Wherever a method is named below, the value is a machine-learned estimate of what it would give, not a calculation or measurement. Some random noise has been added.

Estimated impurity-modified work of separation for the interface between Na(110) and C54-structured TiSi₂(001) containing C at a coverage of 1.50 ML (remark: not checked against measurements) (ML-r²SCAN): about 0.8 J/m².
If ML-r²SCAN is used for Au(001) on SnO₂(100) with Cl at an areal density of 8.8 nm^-2 trapped beneath the film (remark: not checked against measurements), the resulting relaxed interfacial work of separation is 0.2 J/m².
Here the work of adhesion (energy per area to part the interface into relaxed surfaces, leaving the impurity where the energy is lower) for a layer of TiN(001) on a substrate of Ti-terminated Ti₃AlC₂(0001) with Mg at an areal density of 9.2 nm^-2 sandwiched between them (remark: not checked against measurements) is given by ML-r²SCAN as about 1.23 J/m².
For the Bi(0001)/VC(001) interface after the addition of 8.8e14 B atoms per square centimetre (remark: this method has passed no lab check, and failed one on pairs that react), we find the ML-r2SCAN+rVV10 relaxed separation work to be about 0.8 J/m².
Estimated film-substrate work of separation (including relaxation, with the impurity remaining on the surface where it is more stable) for the Fe(110)/PtCoO₂(11-20) boundary decorated with 8.7 Mg atoms per square nanometre (remark: not checked against measurements) (ML-r²SCAN): 2.41 J/m².
In the case of Os(0001) on PbF₂(110) with 11.2 atoms/nm² of O trapped beneath the film (remark: not checked against measurements), the work of separation (relaxed separated slabs minus the joined interface, per unit area, with the impurity on its preferred side) from ML-r²SCAN is 0.1 J/m².
